Li2Ba2HfS5 [C2/m], at 300 K; ML-r²SCAN; lattice thermal conductivity κ$_{pure}$ of isotopically pure material 2.0 W/m·K
orthorhombic V$_{2}$O$_{5}$ [Pnma], at 300 kelvin; ML-r²SCAN+rVV10; lattice thermal conductivity κ$_{pure}$ of isotopically pure material 4 W/m·K
tetragonal NaCuF$_{4}$ [I4/mcm], at 300 kelvin; ML-r²SCAN; lattice thermal conductivity κ$_{pure}$ of isotopically pure material 2.0 W/m·K
orthorhombic LuNbO$_{3}$ [Pnma], at 300 kelvin; ML-r²SCAN; lattice thermal conductivity κ$_{pure}$ of isotopically pure material 4 W/m·K
triclinic Rb$_{4}$SnSiTe$_{6}$ [P1]; ML-r²SCAN+rVV10; κ$_{L}$ (avg., isotopically pure, 300 K, r2SCAN-BTE) 0.24 W/m·K
tetragonal Zn$_{6}$In$_{3}$Cu$_{2}$AgS$_{12}$ [I-4], temperature: 300; ML-r²SCAN; κ$_{L}$ (avg., isotopically pure, 300 K, r2SCAN-BTE) 5 W/m·K
orthorhombic FeTe$_{2}$ [Pnnm], at 300 kelvin; ML-r²SCAN; lattice thermal conductivity κ$_{pure}$ of isotopically pure material 22 W/m·K
trigonal Mg$_{3}$Sc$_{6}$Te$_{8}$Se$_{4}$ [P3m1], at 300 kelvin; ML-r²SCAN+rVV10; lattice thermal conductivity κ$_{pure}$ of isotopically pure material 4 W/m·K
orthorhombic Cu$_{2}$HgSiTe$_{2}$Se$_{2}$ [Fmm2], at 300 kelvin; ML-r²SCAN+rVV10; lattice thermal conductivity κ$_{pure}$ of isotopically pure material 1.0 W/m·K
orthorhombic CdSnSe$_{3}$ [C222$_{1}$], at 300 kelvin; ML-r²SCAN+rVV10; lattice thermal conductivity κ$_{pure}$ of isotopically pure material 1.7 W/m·K
monoclinic C$_{10}$H$_{14}$GeN$_{6}$O$_{4}$ [C2/c]; ML-r²SCAN; κ$_{L}$ (avg., isotopically pure, 300 K, r2SCAN-BTE) 1.5 W/m·K
monoclinic C$_{8}$H$_{16}$N$_{2}$O$_{4}$ [P2$_{1}$/c]; ML-r²SCAN+rVV10; κ$_{L}$ (avg., isotopically pure, 300 K, r2SCAN-BTE) 2.0 W/m·K
rhombohedral AgScSe$_{2}$ [R3m], temperature: 300; ML-r²SCAN+rVV10; κ$_{L}$ (avg., isotopically pure, 300 K, r2SCAN-BTE) 1.1 W/m·K
tetragonal Ca$_{2}$MnO$_{4}$ [P4$_{1}$22], at 300 kelvin; ML-r²SCAN+U; lattice thermal conductivity κ$_{pure}$ of isotopically pure material 7 W/m·K
Na2Nd2TmSbO8 [I-4m2]; ML-r²SCAN; κ$_{L}$ (avg., isotopically pure, 300 K, r2SCAN-BTE) 3.0 W/m·K
orthorhombic Li$_{9}$Al$_{4}$BiB$_{2}$Pd$_{3}$O$_{21}$ [Pna2$_{1}$], at 300 kelvin; ML-r²SCAN; lattice thermal conductivity κ$_{pure}$ of isotopically pure material 5 W/m·K